Rough figures, taken from calculations and perturbed at random

compound, symmetry, case, theory, remark, result
monoclinic HfO2, -, Nb at a Hf site paired with Y substituting for Hf, approximate HSE06, -, 0/-1 charge-state transition energy above the VBM 3.55 eV
4H-SiC, P63mc, nearest-neighbour configuration of Al on the Si sublattice and B substituting for C, approximate HSE06, -, binding energy of the 0 complex 1.14 eV
Si, -, "0 state of the Mo interstitial, diamond-cubic", approximate r2SCAN, "At the highest saddle the closed shell isn't the lowest electronic state; If the spin changes on the way, to 2 unpaired electrons, the barrier in r2SCAN could be as low as 2.26 eV; If the spin changes on the way, to 2 unpaired electrons, the barrier in HSE06 could be as low as 2.20 eV; If the spin changes on the way, to 4 unpaired electrons, the barrier in r2SCAN in the smaller cell could be as low as 2.32 eV", rate-limiting migration barrier (in all three dimensions) 2.3 eV
diamond, -, Be-on-C substitution adjacent to B on the C sublattice, approximate HSE06, -, transition level for 0/-1 relative to the VBM 0.61 eV
HfZrO4, Pc, "one Ta atom in place of a host Hf atom immediately neighbouring one H atom in an interstitial position, an ordered alloy", approximate HSE06, -, binding energy (positive if they attract) (Fermi level at the host's own trapped hole's level) -0.2 eV
BeO, P63mc, "Be-site Ca with an adjacent Be vacancy in charge state -2, wurtzite", approximate r2SCAN, -, energy barrier for diffusion (excluding formation) (within the (0 0 1) plane) 2.42 eV
"crystalline InGaZnO4, with Ga and Zn ordered in rows", -, Ga_Zn-Hf_In complex, approximate HSE06, -, Fermi-level-dependent binding energy at the conduction band's bottom -0.38 eV
hexagonal La2O3, -, interstitial H atom directly beside Sr occupying one La site, approximate HSE06, -, binding energy (positive if they attract) (Sr_La(-1) + H_i(-1) → Sr_La–H_i(-2)) -0.16 eV
β-Ga2O3, -, N on O's site next to interstitial Ga, approximate HSE06, -, neutral complex dissociation energy 2.36 eV
C-type Y2O3, -, Al_Y-O_i complex, approximate HSE06, -, "binding energy, neutral complex from neutral partners 1.08 eV"
θ-Al2O3, -, "Cr atom at an interstitial site [+3], unpaired electrons: 3", approximate r2SCAN, "r2SCAN's barrier changed by +0.47 eV from the smaller supercell to the larger, so it may not be converged in the cell's size; In r2SCAN a form with the displaced host atom further from the guest, or the host further rearranged, lies up to 0.2 eV below the lowest compact form", diffusion barrier (along [0 1 0]) 1.78 eV
wurtzite GaN, -, Ca on the Ga sublattice directly beside Sc occupying one Ga site, approximate HSE06, -, transition level above valence band (+1/0) 0.41 eV